Throughout this document, values are a machine-learned model's estimates of what the named functional would produce, not calculations or measurements. Some random noise has been added.

What does estimated r²SCAN+rVV10 give for the interfacial work of separation (both surfaces relaxed, impurity retained by the one that binds it more strongly) of the Os(0001)/B-ended aluminium diboride-type ScB2(0001) interface after the addition of fluorine impurities at 3.3e14 cm⁻² (remark: this method has passed no lab check, and failed one on pairs that react)? 4.3 J/m².
The work of separation (relaxed, with the impurity staying on whichever surface gives the lower energy) obtained with estimated r²SCAN+rVV10 for the interface between Mo(110) and β-YF3-type YF3(010) containing carbon at an areal density of 4.8 nm^-2 (remark: this method failed a lab check: a work of adhesion's change between two substrates) is 0.6 J/m².
Evaluating the relaxed separation energy per unit area for Co(0001)/N-ended δ-MoN-type MoN(11-20) with chlorine at 0.43 monolayer coverage between film and substrate (remark: not checked against measurements) with estimated r2SCAN gives 0.3 J/m².
Based on estimated r²SCAN+rVV10, the impurity-modified work of separation for the Na(110)/B-ended aluminium diboride-type TiB2(0001) junction incorporating 1.3e15 atoms/cm² of boron (remark: this method has passed no lab check, and failed one on pairs that react) is estimated at 1.3 J/m².
Density functional theory with estimated r2SCAN puts the relaxed work of adhesion for Cr(110) bonded to rock salt-type LiCl(001) with a sheet density of 9.7e14 nitrogen atoms per cm² in between (remark: not checked against measurements) at 0.3 J/m².
Based on estimated r²SCAN+rVV10, the relaxed separation work for the interface between Al3Sc(111) and B-ended aluminium diboride-type HfB2(0001) containing 1.2e15 nitrogen atoms per square centimetre (remark: this method has passed no lab check, and failed one on pairs that react) is estimated at about 1.27 J/m².
If you need the work of separation (relaxed, with the impurity staying on whichever surface gives the lower energy) for the Ag(001)/rock salt-type HfC(001) interface after the addition of a sheet density of 1.1e15 nitrogen atoms per cm² (remark: this method has passed no lab check, and failed one on pairs that react), estimated r²SCAN+rVV10 gives 1.4 J/m².
Here the relaxed interfacial work of separation for an interface holding 1.2e15 atoms/cm² of oxygen between Mg(0001) and rock salt-type TiN(001) (remark: this method has passed no lab check, and failed one on pairs that react) is given by estimated r²SCAN+rVV10 as about 2.2 J/m².
The relaxed work of separation (cost per unit area of detaching the film, with the impurity on the more favourable face) that estimated r2SCAN assigns to rock salt-type TiC(001) coated with Ag(001), with 1.3e15 atoms/cm² of fluorine at the boundary (remark: not checked against measurements) is about 1.59 J/m².
Within estimated r²SCAN+rVV10, the relaxed adhesion energy (work per area to split the interface, minimized over which surface keeps the impurity) for rutile-type IrO2(110) covered first with boron at a coverage of 1 ML and then with Ir(001) (remark: this method has passed no lab check, and failed one on pairs that react) comes to about 3.2 J/m².
